Task: estimate the ML-r²SCAN+rVV10 result for Ba6RhGa2 [C2/m].
Answer: elastic constant C13 6 GPa

Q: What does ML-r2SCAN meta-GGA give for Mn₂₄Ni₄Mo₅ [I4₁]?
A: The elastic constant C13 is 54 GPa.

Q: What does ML-r2SCAN meta-GGA give for PrEr₃S₆ [P2₁/m]?
A: The elastic constant C13 is 58 GPa.

Q: What does ML-r²SCAN+rVV10 give for C11H16BNO4 [P21]?
A: The elastic constant C13 is 10 GPa.